CdRe2O (space group P2/m) by ML-r²SCAN → predicted energy band gap 0.00 eV
Cs2AlF5 (dicesium pentafluoroaluminate) (space group Pmn21) by ML-r²SCAN → predicted energy band gap 7.24 eV
NbNiSb (space group Pnma) by ML-r²SCAN → predicted energy band gap 0.00 eV
CaB2H8 (space group Fddd) by ML-r²SCAN → predicted energy band gap 5.37 eV
ScCo6P4 (space group Pmm2) by ML-r²SCAN → predicted energy band gap 0.00 eV
NiPSe (space group P213) by ML-r²SCAN → predicted energy band gap 0.00 eV
SnCo2 (space group C2/m) by ML-r2SCAN+rVV10 → predicted energy band gap 0.00 eV
Ag6Au2Sb (space group Immm) by ML-r²SCAN → predicted energy band gap 0.00 eV